Estimated by a model fitted to DFT

Crystal & Space group & System & Functional & Remark & Result \\
\hline
α-quartz SiO2 & - & nearest-neighbour pair of S at a site normally held by O and Y substituting for Si & surrogate HSE06 & shallow levels aren't counted & ε(0/-1) − E_V 3.48 eV \\
α-Al2O3 & - & Li-on-Al substitution immediately neighbouring Mn substituting for Al & ML-HSE06 & shallow levels aren't counted & transition level above valence band (0/-1) 1.69 eV \\
monoclinic HfO2 & - & K_i-N_i pair & ML-estimated HSE06 & shallow levels aren't counted & transition level above valence band (+2/0) 2.27 eV \\
wurtzite GaN & P63mc & Nb occupying one Ga site adjacent to one H atom in an interstitial position & ML-estimated HSE06 & shallow levels aren't counted & +1/0 level, VBM-referenced 2.57 eV \\
β-Ga2O3 & - & complex of I at an O site and substitutional In on the Ga sublattice & surrogate HSE06 & shallow levels aren't counted & transition level above valence band (+2/+1) 0.61 eV \\